* orthorhombic CaZrO₃(001)/orthorhombic In₄Te₃(010) interface: ML-r2SCAN+rVV10 with HSE06 band edges VBO (film relative to the substrate) -3.4 eV
* R-3 NaBiO3(0001) on P-3m1 MgO2H2(0001), fit 2: ML-r2SCAN+rVV10 with HSE06 band edges VBO (film relative to the substrate) -0.7 eV
* tetragonal AlInP₂(001) [zincblende (100)]/monoclinic Te₂O₅(100) interface: ML-r2SCAN+rVV10 with HSE06 band edges VBO (film relative to the substrate) 1.8 eV
* P63/m Si3N4(0001) on Fd-3m ZnAl2O4(100): ML-r2SCAN+rVV10 with HSE06 band edges VBO (film relative to the substrate) 2.3 eV
* orthorhombic Sb₂Se₃(100)/cubic AlSb(110) interface: ML-r2SCAN+rVV10 with HSE06 band edges VBO (film relative to the substrate) -0.8 eV
* tetragonal AlInAs₂(112) [zincblende (110)]/rhombohedral KSmS₂(10-14) interface: ML-r2SCAN+rVV10 with HSE06 band edges (remark: 4f levels left out) VBO (film relative to the substrate) 1.4 eV
* trigonal MgCl₂(0001)/tetragonal CuInTe₂(110) interface: ML-r2SCAN+rVV10 with HSE06 band edges VBO (film relative to the substrate) -4.0 eV
* orthorhombic Ag₂BaSnS₄(001)/cubic AgI(110) interface: ML-r2SCAN+rVV10 with HSE06 band edges VBO (film relative to the substrate) 0.6 eV
* tetragonal Y₂Ge₂O₇(100)/cubic Na₂Se(110) interface, coincidence cell 3: ML-r2SCAN+rVV10 with HSE06 band edges VBO (film relative to the substrate) -2.7 eV
* cubic Be₂C(111)/InSe(0001) (P6₃/mmc) interface, coincidence cell 2: ML-r2SCAN+rVV10 with HSE06 band edges VBO (film relative to the substrate) 1.2 eV
* cubic KMgH₃(110)/trigonal MgI₂(0001) interface: ML-r2SCAN+rVV10 with HSE06 band edges VBO (film relative to the substrate) 1.0 eV
* cubic RbF(100)/tetragonal CuAlS₂(101) interface: ML-r2SCAN+rVV10 with HSE06 band edges VBO (film relative to the substrate) -2.3 eV
* Fm-3m Xe(110) on F-43m InP(100), fit 2: ML-r2SCAN+rVV10 with HSE06 band edges VBO (film relative to the substrate) -3.2 eV
* orthorhombic LaInO₃(110)/orthorhombic SrCO₃(001) interface: ML-r2SCAN+rVV10 with HSE06 band edges VBO (film relative to the substrate) 0.8 eV
* cubic BN(110)/rhombohedral NiBr₂(0001) interface: ML-r2SCAN+rVV10 with HSE06 band edges VBO (film relative to the substrate) -0.6 eV
* I4mm BaSrTi2O6(100) [perovskite (110)] on P-4m2 InGaAs2(100) [zincblende (110)]: ML-r2SCAN+rVV10 with HSE06 band edges VBO (film relative to the substrate) -3.3 eV
* tetragonal LaCuOS(001)/TiO₂(100) (P4₂/mnm) interface, coincidence cell 2: ML-r2SCAN+rVV10 with HSE06 band edges VBO (film relative to the substrate) 2.7 eV
* cubic NaI(110)/tetragonal Cu₂ZnGeS₄(110) interface: ML-r2SCAN+rVV10 with HSE06 band edges VBO (film relative to the substrate) -0.8 eV
* trigonal HfS₂(0001)/rhombohedral NaInSe₂(10-14) interface: ML-r2SCAN+rVV10 with HSE06 band edges VBO (film relative to the substrate) -1.1 eV
* orthorhombic ThSe₂(100)/orthorhombic GeS(100) interface: ML-r2SCAN+rVV10 with HSE06 band edges VBO (film relative to the substrate) -1.0 eV
* I41/amd TaBO4(100) on C2/m As2Te3(001): ML-r2SCAN+rVV10 with HSE06 band edges VBO (film relative to the substrate) -3.9 eV
* tetragonal Cu₂CdSnS₄(001)/TiO₂(100) (P4₂/mnm) interface: ML-r2SCAN+rVV10 with HSE06 band edges VBO (film relative to the substrate) 2.6 eV
* cubic CaF₂(110)/rhombohedral RbHoS₂(10-14) interface, coincidence cell 2: ML-r2SCAN+rVV10 with HSE06 band edges (remark: 4f levels left out) VBO (film relative to the substrate) -4.7 eV
* cubic C(100)/orthorhombic YCrO₃(110) interface: ML-r2SCAN+rVV10 with HSE06 band edges VBO (film relative to the substrate) 1.4 eV